Machine-learning estimates for materials that may not exist (not simulated directly):

ML-r2SCAN+rVV10 gives the Pb(111)/Pd2Si(0001) interface (remark: this method failed a lab check) a work of separation of 1.73 J/m². ML-DFT (r2SCAN) predicts that orthorhombic LiBaBr3 (space group Pnma, #62) (temperature: 300) has a mean lattice thermal conductivity with one isotope of each element at 300 K by the Boltzmann equation in r2SCAN of 0.57 W/(m K). ML-r2SCAN+rVV10 gives a (001)-oriented monoclinic CsRbGeTeS2 surface (space group C2/c, #15) an ionization potential of 4.55 eV. ML-r2SCAN+rVV10 with HSE06 band edges gives a RhTe2 contact to 1L-MoSSe (S side down) (remark: this method failed a lab check) an electron barrier of 0.59 eV. ML-DFT (r2SCAN) gives triclinic Sn3Bi3Ru2Rh2 (space group P1, #1) a resistivity at 300 K of 79 μΩ cm. ML-DFT (r2SCAN) gives the (10-10) surface of La2CuGa3 (space group P-6m2) a surface energy of 1.25 J/m². ML-r2SCAN+rVV10 predicts that amorphous germanium-antimony-selenium (39 at.% Ge, 12 at.% Sb and 49 at.% Se) (remark: a learned potential made the glass) has a formation energy of -0.11 eV/atom. ML-r2SCAN+rVV10 with HSE06 band edges gives Ni3P(100) on TeO2(101) (remark: this method failed a lab check) an electron barrier of 1.69 eV. ML-r2SCAN+rVV10 gives a TiN(100) contact to 1L-HfSe2 a unrelaxed work of separation of 0.90 J/m². ML-DFT (r2SCAN) predicts that a (310)-oriented cubic TiSi2O6 surface (space group P-43n, #218) has a surface energy of 1.19 J/m². ML-r2SCAN+rVV10 gives a GaSb(110)/TiSi2(021) [Cmcm] stack (remark: this method failed a lab check) a work of separation of 1.24 J/m². an ML model of a dielectric-dependent hybrid + SOC gives the CaHfO3–SrGe0.25Ti0.75O3 heterointerface, (001) orientation, at the in-plane lattice constant of NaTa0.25Nb0.75O3 (remark: this method failed a lab check) a hole barrier from the first layer into the second of -0.51 eV. ML-r2SCAN+rVV10 predicts that amorphous Si42Al26Sn17Hf15 oxide (remark: a learned potential made the glass) has a density of 4.26 g/cm³. ML-r2SCAN+rVV10 with HSE06 band edges predicts that the Si2CN4(100)/Pr2O2S(0001) heterojunction, fit 2 (remark: 4f levels left out) has a valence offset (film less substrate) of -0.18 eV. ML-DFT (r2SCAN) predicts that a dilute Te solute in Ru (space group Im-3m) has a heat of solution from its element of 1.40 eV. ML-DFT (r2SCAN) gives a crystalline Mo3HfC4 electrode on HfSiO4, interfacial oxygen 4.5 nm⁻² (remark: a learned potential made the glass; this method failed a lab check) an effective work function of 4.41 eV.